Rough figures, taken from calculations and perturbed at random

We ran approximate HSE06 on Li on Ga's site next to interstitial Li in beta-Ga2O3 and found that its Fermi-level-dependent binding energy at mid-gap is 1.63 eV.
When the V_Si-F_i complex in 4H-SiC (P63mc) is calculated with approximate HSE06 (remark: v_Si–F_i can rearrange into a lower defect; v_Si can rearrange into a lower defect), the defect-pair binding energy for v_Si(-1) + F_i(-1) → v_Si–F_i(-2) is 2.37 eV.
We ran approximate HSE06 on the S-on-O substitution and a single H interstitial side by side in monoclinic HfO2 (remark: S_O–H_i(+7) is lower with its parts further apart; S_O–H_i(+7) may not be converged; the host may rearrange around S_O(+6); S_O(+6) may not be converged; a level of S_O–H_i may be missing) and found that its binding energy (attraction positive) for S_O(+6) + H_i(+1) → S_O–H_i(+7) is -0.7 eV.
When the Al_Si-C_N complex in β-Si3N4 is calculated with approximate HSE06, the charge-neutral pair binding energy is 1.15 eV.